Approximate values: calculated results with some random noise added.

The ΔSBH for electrons that approximate HSE06 with spin–orbit coupling assigns to As for Si in plane 2 (site 2, with 1 Zr and 4 Si as neighbours) at a contact of amorphous Zr0.50Si0.50 on Si, sample 2 is about -0.26 eV.
Approximate dielectric-dependent hybrid with spin–orbit coupling | the interface of SrTiO₃ with K₀.₅Ag₀.₅Ta₀.₂₅Nb₀.₇₅O₃ grown on SrTiO₃(001) (remark: this method failed a lab check: barrier for electrons) | conduction-band offset (K₀.₅Ag₀.₅Ta₀.₂₅Nb₀.₇₅O₃ minus SrTiO₃) | -0.7 eV
For the metastable charge-state transition level (+1/0) under the CBM for the (N_{O} + Al_{Y}) complex in cubic yttrium oxide, the approximate HSE06 value is 3.45 eV.
Here the valence-band offset (BaTiO₃ minus HgI₂) for the BaTiO₃(100) (Amm2)/HgI₂(001) (P4₂/nmc) interface is given by approximate r²SCAN+rVV10 with HSE06 band edges as -1.76 eV.
The short answer is that the approximate r²SCAN work of separation with slabs frozen at the interface geometry for the crystalline TaAlN₂/amorphous HfO₂ interface, interfacial oxygen 4.5 nm⁻² (remark: a learned potential made the glass) is about 4.8 J/m^2.
Note that the approximate r²SCAN E(solute in Ge) − E(solute in Si₀.₂₅Ge₀.₇₅) for substitutional P on Ge or Si sites at the Ge/Si₀.₂₅Ge₀.₇₅(001) interface (incorporated dose: 1.59x10^14 at/cm2) (remark: the alloy is an ordered stand-in) is about 0.13 eV.
The short answer is that the approximate r²SCAN energy of an interstitial at the interface relative to the main interface site for interfacial Li_i in Si₀.₅Ge₀.₅/Ge(001) (incorporated dose: 1.55x10^14 at/cm2) (remark: the alloy is an ordered stand-in) is 0.0 eV.
Turning to C in place of As at the interface of In0.5Al0.5As on In0.5Ga0.5As(001) (0.72×10¹⁴ per cm²), the approximate r²SCAN segregation energy from bulk In₀.₅Al₀.₅As amounts to -0.1 eV.
Approximate HSE06 | the (Sn_{Zn} + Cu_{Zn}) complex in zincite (zinc oxide) | binding energy E_b ((Cu_{Zn}-Sn_{Zn})•• from Cu_{Zn}× + Sn_{Zn}••, energy released on pairing) | 0.5 eV
